Machine-learning estimates, not calculations

Compound & Symmetry & System & Theory & Remark & Result \\
\hline
sapphire (Al2O3) & - & Br on O's site next to Fe on Al's site & ML-HSE06 & shallow levels aren't counted & transition level above valence band (+3/+2) 0 eV \\
4H-SiC & - & N in place of one Si atom paired with a P atom occupying a C site & estimated HSE06 & - & complex binding energy with E_F at the valence band's top 0.48 eV \\
CaF2 & Fm-3m & Si atom occupying a Ca site next to an extra, interstitial K atom & ML-estimated HSE06 & - & binding energy (positive if they attract) (between neutral defects) 1.95 eV \\
baddeleyite (ZrO2) & - & complex of Ba occupying one Zr site and one Ta atom in place of a host Zr atom at nearest-neighbour separation & surrogate HSE06 & - & neutral-state association energy 3.25 eV \\
zinc-blende ZnS & - & H at an interstitial site with a single Sb atom replacing Zn as its nearest neighbour & estimated HSE06 & shallow levels aren't counted & +2/0 level relative to the VBM 1.47 eV \\
zinc-blende GaSb & - & H_i interstitial beside a F atom occupying a Sb site & ML-predicted HSE06 & shallow levels aren't counted & thermodynamic charge transition level (+1/-1) from the valence band 0.53 eV \\
polar orthorhombic HfO2 & Pca21 & first-neighbour pair formed by Ti on the Hf sublattice and Cd occupying one Hf site & estimated HSE06 & - & binding energy (positive if they attract) (Fermi level at the host's own trapped hole's level) 0.07 eV \\
bixbyite In2O3 & - & Zn on the In sublattice with N at an interstitial site as its nearest neighbour & estimated HSE06 & - & binding energy (positive if they attract) (Fermi level at mid-gap) 1.73 eV \\
SiO2 & P3221 & mobile interstitial Te carrying total charge +1, α-quartz & ML-predicted r2SCAN & - & energy barrier for diffusion (excluding formation) 0.49 eV \\
molybdenite (MoS2) & P63/mmc & nearest-neighbour pair of Zn substituting for Mo and the Sc-on-Mo substitution & ML-predicted HSE06 & - & binding energy for Sc_Mo(-1) + Zn_Mo(-1) → Sc_Mo–Zn_Mo(-2) 0.31 eV \\
HfZrO4 & Pc & nearest-neighbor pair of yttrium substituting for zirconium and sodium substituting for zirconium, an ordered alloy & ML-predicted HSE06 & - & binding energy (positive if they attract) (Na_Zr(+1) + Y_Zr(0) → Na_Zr–Y_Zr(+1)) 0.68 eV \\
BeO & - & interstitial Sb [-1], wurtzite & surrogate r2SCAN & - & migration energy 1.5 eV \\
zinc-blende GaAs & - & Fe substituting for Ga paired with Si substituting for Ga & ML-predicted HSE06 & - & complex binding energy, Fe_Ga(0) + Si_Ga(+1) → Fe_Ga–Si_Ga(+1) 0.05 eV \\
diamond-cubic Ge & - & interstitial Li next to interstitial Li & ML-HSE06 & shallow levels aren't counted & transition level above valence band (+2/0) 0.63 eV \\
hexagonal La2O3 & - & Cd_La-Ge_La pair & surrogate HSE06 & shallow levels aren't counted & -4/-6 thermodynamic level (from VBM) 5.3 eV \\
wurtzite GaN & P63mc & Na substituting for Ga beside B replacing a Ga atom & surrogate HSE06 & shallow levels aren't counted & transition level for 0/-1 relative to the VBM 0.7 eV \\